Machine-learning estimates, not calculations

| Compound | Method | Work per unit area to separate the interface into two free surfaces [J m⁻²] |
|---|---|---|
| fcc Co(100) on a hexagonal V2AlC(10-10) substrate | estimated r2SCAN+rVV10 | 2.71 |
| rhombohedral RbPrSe2(0001) on an orthorhombic Sn2S3(001) substrate | estimated r2SCAN+rVV10 | 0.37 |